Estimates, from a fitted model

For each compound: ML-estimated band gap [eV]; ML-estimated volume per atom [Å³]; ML-estimated Debye temperature θ_D [K]; ML-estimated thermal conductivity [W/(m K)]; ML-estimated modulus of rigidity [GPa]
Ag2BeSi0.2Ge0.8Se4 is 2.1, 22.5, 219, 0.52, 19.8
Y0.8Sc0.2N is 1.5, 13.73, 631, 7.3, 133
silver tantalum selenide (Ag3TaSe4) is 2.3, 27.7, 141, 0.97, 9.8
CsPbBr1.01Cl1.99 is 2.7, 36.1, 138, 0.385, 8.3
cesium calcium platinum iodide (Cs5Ca3PtI15) is 2.0, 44.3, 112, 0.419, 6.4
Ti2.4Te0.6O5 is 2.1, 12.73, 488, 2.31, 57
orthorhombic Na2Si2Se5 (Pna21) is 3.0, 26.3, 186, 1.06, 9.6
tin chromium selenide (Sn0.985Cr0.015Se2) is 1.1, 25.8, 179, 5.1, 18.5